Surrogate-model predictions

[ML-predicted r²SCAN+rVV10] TaAs₂(101̄) [C2/m] on RbNdS₂(101̄4) [R3̄m] (remark: this method failed a lab check: work of separation): work of separation = 0.5 J/m²
[ML-predicted r²SCAN+rVV10] Zr₅Te₄(100) [I4/m] on Cu₂GeSe₃(010) [Cc] (remark: this method failed a lab check: work of separation): work of separation = 1.1 J/m²